These notes report only estimates from a machine-learned model of what the named methods would give, not calculations or measurements. Some random noise has been added.

Method: estimated HSE06; property: binding energy (positive if bound) for neutral pair from neutral constituents; structure: a defect pair of Ta incorporated on the Al sublattice and the Fe interstitial (Ta_Al–Fe_i) in zinc-blende aluminum arsenide (F-43m, cubic); value: 1.7 eV.
With estimated HSE06, the E$_{bind}$ (positive means attraction) for neutral pair from neutral constituents for Cl on Si's site next to interstitial Cl in diamond cubic Si (Fd-3m) is about 2.8 eV.
Next is chromium at the titanium position next to a nickel interstitial defect in anatase TiO$_2$, where estimated HSE06 puts the association energy (positive means attraction) for neutral defects at about 3.0 eV.
The interface segregation energy that estimated r2SCAN assigns to the NbNi₃/Si (001) interface with an interstitial W atom (remark: an idealized interface) is -2.63 eV.
